Estimates, from a fitted model

# ML-estimated bandgap [electron volts]; ML-estimated formation enthalpy [eV/atom]; ML-estimated Young modulus [GPa]; ML-estimated shear modulus [GPa]
Sn₁.₈Pb₀.₂SbS₂Br₃: 1.90, -0.59, 25.4, 10.3
Ba2 N1 Sb1 Zn1: 0.94, -0.82, 54, 21.7
Ag₂O₁.₉₅S₀.₀₅: 1.17, -0.12, 44.6, 16.8
Ag5 K1 Te3: 0.60, -0.33, 29.5, 11.1
Pbam LiCaAsS3: 2.58, -1.26, 54, 21.8
Ba₂Pr₀.₄Sm₀.₆InSe₅ (#36): 2.23, -1.82, 57, 22.3
Pb₀.₈Ge₀.₂S: 1.41, -0.47, 44.6, 17.7
Mn₀.₉Zn₀.₁SiF₆: 7.28, -3.25, 57, 26.5
Mg1 Nd2 O6 Pd1: 1.99, -2.75, 195, 76
CaS₀.₉₈Se₀.₀₂: 4.48, -2.48, 101, 42.7
Ca₄ZrAs₃.₂N₀.₈: 0.99, -1.28, 84, 34.5
Co₁.₅₄Rh₁.₄₆O₄: 1.84, -1.16, 165, 61
Ca1 Li2 S2: 4.41, -1.89, 86, 36.1
Ca4LuB3O10: 6.38, -3.29, 120, 46.8
Na₀.₄₆Rb₀.₀₄GePb₁.₇₅S₄: 2.06, -0.59, 39.7, 15.8
SnSe₀.₄S₀.₆Br: 1.94, -0.62, 27.2, 11.0
P21/c YbSb2ClO4: 2.45, -2.21, 78, 30.2
Br2 In1 O2 Sm1: 3.92, -2.44, 60, 23.8
Cs₂TeI₅.₅₂H₀.₄₈: 1.39, -0.85, 14.2, 5.5
Cd2 Mg1 N2: 1.09, -0.13, 131, 51
WTe1.2Se0.8: 0.88, -0.31, 66, 26.8
Al6.65In0.35Sb3As4: 1.65, -0.42, 87, 35.5
La4 O4 S4 Ti1: 1.40, -3.08, 108, 41.9
Ag1 As2 Ba1 Ho2 P1: 0.91, -1.29, 98, 40.0